Estimates, from a fitted model

Columns: ML-estimated stiffness coefficient C11 [GPa]; ML-estimated Young's modulus [GPa]; ML-estimated Debye temperature [kelvins]
Cl<sub>17</sub>Cs<sub>3</sub>Ni<sub>3</sub>Zr<sub>2</sub> = 33.6 23.9 179
V0.95Pd0.05 = 246 120 403
Mn5Sb3 = 84 61 224
Cl<sub>3</sub>Sb<sub>2.3</sub>Te<sub>4.7</sub> = 30.0 27.5 151
Ru0.7Mo0.3 (Im-3m) = 463 375 459
PbNiC<sub>2</sub>O<sub>6</sub> = 186 105 390
Cd0.97Mn0.03O2H2 = 100 52 314
AlIn<sub>3</sub> = 57 23.8 146
BaKF3 = 77 49.2 281
Na<sub>0.5</sub>K<sub>0.5</sub>Br = 37.6 23.4 190
N<sub>13</sub>Sm = 30.7 22.9 242
Sr<sub>0.486</sub>Mn<sub>1.944</sub>Fe<sub>0.47</sub>Ca<sub>0.12</sub>Al<sub>1.98</sub>Si<sub>3</sub>O<sub>12</sub> = 314 238 734
Rb2AgBiCl6 = 43.1 23.1 164
NiZrSe<sub>3</sub> = 97 71 235
Au<sub>3</sub>TlNb<sub>3</sub> = 208 141 213
CeNO<sub>4</sub> = 110 72 343